A fitted model's guesses for possibly hypothetical materials (not calculations):

With ML-r²SCAN+rVV10 with HSE06 band edges, we obtain for LaRh(010)/SrCuAs(10-12) (remark: this method failed a lab check) a Schottky barrier Φn of 0.48 eV. Calculations on YRh2(110)/zinc selenide (110) with ML-r²SCAN+rVV10 with HSE06 band edges (remark: this method failed a lab check) yield a Schottky barrier Φn of 0.86 eV. Calculations on tantalum dioxide (110)/tellurium dioxide (101) with ML-r²SCAN+rVV10 with HSE06 band edges (remark: this method failed a lab check) yield a Schottky barrier Φn of 1.05 eV. With ML-r²SCAN+rVV10 with HSE06 band edges, we obtain for Cu2SnTe3(010)/tellurium trioxide (10-11) (remark: this method failed a lab check) a Schottky barrier Φn of -0.07 eV. Calculations on cubic tantalum nitride (100)/Cd2GeAs4(001) with ML-r²SCAN+rVV10 with HSE06 band edges (remark: this method failed a lab check) yield a Schottky barrier Φn of 0.67 eV. With ML-r²SCAN+rVV10 with HSE06 band edges, we obtain for TaNi2(001)/strontium metasilicate (11-1) (remark: this method failed a lab check) a Schottky barrier Φn of 2.07 eV. With ML-r²SCAN+rVV10 with HSE06 band edges, we obtain for ditantalum silicide (211)/beryllium telluride (110) (remark: this method failed a lab check) a Schottky barrier Φn of 1.25 eV. Calculations on Pm-3m YZn(110) on Pmc21 ScAlN2(100) [wurtzite (11-20)] with ML-r²SCAN+rVV10 with HSE06 band edges (remark: this method failed a lab check) yield a Schottky barrier Φn of 1.63 eV. Calculations on Cu6Sn5(100)/monoclinic HZO(001) [ferroelectric hafnia (100)] with ML-r²SCAN+rVV10 with HSE06 band edges (remark: this method failed a lab check) yield a Schottky barrier Φn of 1.43 eV. With ML-r²SCAN+rVV10 with HSE06 band edges, we obtain for calcium(111)/CuScS2(11-20) (remark: this method failed a lab check) a Schottky barrier Φn of 0.34 eV. With ML-r²SCAN+rVV10 with HSE06 band edges, we obtain for technetium(10-11)/YCuO2(10-10), coincidence cell 2 (remark: this method failed a lab check) a Schottky barrier Φn of 1.84 eV. Calculations on zirconium silicon sulfide (001)/beryllium selenide (110) with ML-r²SCAN+rVV10 with HSE06 band edges (remark: this method failed a lab check) yield a Schottky barrier Φn of 1.75 eV. Calculations on copper diselenide (010)/lutetium oxide (110) with ML-r²SCAN+rVV10 with HSE06 band edges (remark: this method failed a lab check) yield a Schottky barrier Φn of 3.60 eV. With ML-r²SCAN+rVV10 with HSE06 band edges, we obtain for zirconium(0001)/InGaP2(112) [zincblende (110)] (remark: this method failed a lab check) a Schottky barrier Φn of 0.76 eV. With ML-r²SCAN+rVV10 with HSE06 band edges, we obtain for Ru4Si3(001)/copper scandium oxide (10-10) (remark: this method failed a lab check) a Schottky barrier Φn of 1.84 eV. Calculations on tantalum monoboride (010)/silver bromide (100) with ML-r²SCAN+rVV10 with HSE06 band edges (remark: this method failed a lab check) yield a Schottky barrier Φn of 0.29 eV.